## SrCaLa$_{18}$Sn$_8$C$_5$ [P6$_3$/mmc]
ML-DFT (r2SCAN) results
interband ε2 (0.75 eV): 22.0

## ScSr$_4$In [C2/m]
ML-DFT (r2SCAN) results
interband ε2 (0.75 eV): 40.2